Estimated by a model fitted to DFT

crystal; case; functional; binding energy (positive if they attract) (Nb_Al(+2) + F_i(0) → Nb_Al–F_i(+2)) [eV]
α-Al2O3; (Nb(Al) + F(i)) complex; ML-estimated hybrid DFT (HSE06); 0.27